Machine-learning estimates, not calculations

When Pm-3m ZrIr3(100) on I4/mcm AgAuF4(100) is calculated with ML-estimated r²SCAN+rVV10 (remark: this method failed a lab check: work of separation), the work of separation W_sep is 4.03 J/m2.

We ran ML-estimated r²SCAN+rVV10 on Ac(100) on YNi2(100) and found that its work of separation W_sep is 2.42 J/m2.

When GdScO3(100) on Rb2S(110) is calculated with ML-estimated r²SCAN+rVV10, the work of separation W_sep is 0.93 J/m2.

When Nb2Se(001) on Hf3Si2(100) is calculated with ML-estimated r²SCAN+rVV10, the work of separation W_sep is 2 J/m2.

When Os(0001) on an O-ended PtCoO2(0001) substrate is calculated with ML-estimated r²SCAN+rVV10 (remark: this method has passed no lab check, and failed one on pairs that react), the work of separation W_sep is 3.31 J/m2.

When TaO2(100) on Co2MnSn(100) is calculated with ML-estimated r²SCAN+rVV10, the work of separation W_sep is 2.05 J/m2.

We ran ML-estimated r²SCAN+rVV10 on Pmmn Cu3Ge(100) on I4/mmm TaNi2(110) and found that its work of separation W_sep is 3.72 J/m2.

We ran ML-estimated r²SCAN+rVV10 on Fm-3m SrCl2(111) on R3m GeTe(11-20) and found that its work of separation W_sep is 0.27 J/m2.